Estimates for ideal, clean interfaces

When a film of cubic NbN (100) on cubic ZrCoBi (100) is calculated with ML-estimated r²SCAN+rVV10 (remark: this method failed a lab check: work of separation), the work of separation per unit area is 2.13 J/m^2.
We ran ML-estimated r²SCAN+rVV10 on a film of hexagonal Re (0001) on cubic CaF2 (111) (remark: this method failed a lab check: work of separation) and found that its work of separation per unit area is 0.5 J/m^2.
We ran ML-estimated r²SCAN+rVV10 on Pbcn V2C(010) on P6/mmm SrPd5(11-21) and found that its work of separation per unit area is 3.84 J/m^2.
When a film of tetragonal WO3 (001) on monoclinic BiVO4 (010) is calculated with ML-estimated r²SCAN+rVV10, the work of separation per unit area is 0.5 J/m^2.
When a film of orthorhombic TlF (001) on orthorhombic SiS2 (100) is calculated with ML-estimated r²SCAN+rVV10, the work of separation per unit area is 0.15 J/m^2.
We ran ML-estimated r²SCAN+rVV10 on a film of hexagonal NbGe2 (10-11) on rhombohedral KSmS2 (0001) (remark: this method failed a lab check: work of separation) and found that its work of separation per unit area is 0.32 J/m^2.
We ran ML-estimated r²SCAN+rVV10 on a film of cubic YPt2 (111) on tetragonal Sr3SiO5 (110) (remark: this method failed a lab check: work of separation) and found that its work of separation per unit area is 2 J/m^2.
When a film of cubic Ag (111) on tetragonal SrAu2O4 (110) is calculated with ML-estimated r²SCAN+rVV10 (remark: this method failed a lab check: work of separation), the work of separation per unit area is 1.64 J/m^2.
We ran ML-estimated r²SCAN+rVV10 on a film of orthorhombic Cu2CdSiS4 (010) on hexagonal Li3N (11-20) and found that its work of separation per unit area is 1.57 J/m^2.
When I41/amd TbPO4(100) on P-3m1 CaMg2N2(0001) is calculated with ML-estimated r²SCAN+rVV10, the work of separation per unit area is 1.03 J/m^2.
We ran ML-estimated r²SCAN+rVV10 on Pnma Nb2C(100) on P4/nmm ZrSiSe(001) and found that its work of separation per unit area is 1.92 J/m^2.
When Mg(0001) on ZrO2(210) (polar orthorhombic hafnia structure) is calculated with ML-estimated r²SCAN+rVV10 (remark: this method failed a lab check: a work of adhesion's change between two substrates), the interface separation energy is 1.14 J/m^2.
When a film of monoclinic TaAs2 (10-1) on SiO2 (101) [I-42d] is calculated with ML-estimated r²SCAN+rVV10 (remark: this method failed a lab check: work of separation), the work of separation per unit area is 1.51 J/m^2.
When a film of TiSi2 (010) [Fddd] on tetragonal ZrO2 (001) is calculated with ML-estimated r²SCAN+rVV10 (remark: this method failed a lab check: work of separation), the work of separation per unit area is 1.45 J/m^2.
When a film of hexagonal Cd (0001) on trigonal Hf2N2S (0001) is calculated with ML-estimated r²SCAN+rVV10 (remark: this method failed a lab check: work of separation), the work of separation per unit area is 0.67 J/m^2.
We ran ML-estimated r²SCAN+rVV10 on a film of cubic Nb (100) on tetragonal CoSn2 (110) and found that its work of separation per unit area is 3.44 J/m^2.
When a film of hexagonal LaCu2 (10-10) on orthorhombic RbO (001) is calculated with ML-estimated r²SCAN+rVV10 (remark: this method failed a lab check: work of separation), the work of separation per unit area is 0.45 J/m^2.
We ran ML-estimated r²SCAN+rVV10 on a film of tetragonal WSi2 (001) on tetragonal SnO2 (100) (remark: this method failed a lab check: work of separation) and found that its work of separation per unit area is 2.69 J/m^2.
We ran ML-estimated r²SCAN+rVV10 on a film of cubic Pt (111) on SnSe (111) [Cmcm] (remark: this method failed a lab check: work of separation) and found that its work of separation per unit area is 1.87 J/m^2.
We ran ML-estimated r²SCAN+rVV10 on a film of cubic LaMg (110) on orthorhombic CoGe2 (110) and found that its work of separation per unit area is 2.73 J/m^2.
When R-3m Sb(0001) on Im-3m Cs(111) is calculated with ML-estimated r²SCAN+rVV10, the work of separation per unit area is 0.55 J/m^2.
When Li(110) on TiSi2(001) (C54 structure) is calculated with ML-estimated r²SCAN+rVV10 (remark: this method has passed no lab check, and failed one on pairs that react), the interface separation energy is 1.73 J/m^2.
When Cmcm InI(010) on Cmcm DyCl3(021) is calculated with ML-estimated r²SCAN+rVV10, the work of separation per unit area is 0.31 J/m^2.
We ran ML-estimated r²SCAN+rVV10 on a film of trigonal La2O3 (0001) on tetragonal CuBS2 (110) and found that its work of separation per unit area is 0.68 J/m^2.
When Cu3Au(111) on MoB2(10−14) (rhombohedral MoB2 structure) is calculated with ML-estimated r²SCAN+rVV10 (remark: this method has passed no lab check, and failed one on pairs that react), the interface separation energy is 2.89 J/m^2.
We ran ML-estimated r²SCAN+rVV10 on a film of W (111) [Im-3m] on cubic HfO2 (110) (remark: this method failed a lab check: work of separation) and found that its work of separation per unit area is 1.95 J/m^2.
We ran ML-estimated r²SCAN+rVV10 on Pm-3m PdCu3(100) on I4/mcm Ta2B(001) and found that its work of separation per unit area is 4.68 J/m^2.
When a film of cubic AgI (110) on tetragonal BaSrTi2O6 (100) [perovskite (110)] is calculated with ML-estimated r²SCAN+rVV10, the work of separation per unit area is 0.57 J/m^2.
We ran ML-estimated r²SCAN+rVV10 on Pm-3n Mo3Si(110) on P-6m2 WC(11-20) and found that its work of separation per unit area is 5.05 J/m^2.
We ran ML-estimated r²SCAN+rVV10 on a film of hexagonal MoP (10-11) on cubic CaSe (100) (remark: this method failed a lab check: work of separation) and found that its work of separation per unit area is 1.54 J/m^2.
When a film of rhombohedral Y2C (10-14) on orthorhombic ScGe2 (010) is calculated with ML-estimated r²SCAN+rVV10, the work of separation per unit area is 3.1 J/m^2.
When a film of cubic AuZn (110) on tetragonal KAgO (101) is calculated with ML-estimated r²SCAN+rVV10 (remark: this method failed a lab check: work of separation), the work of separation per unit area is 0.91 J/m^2.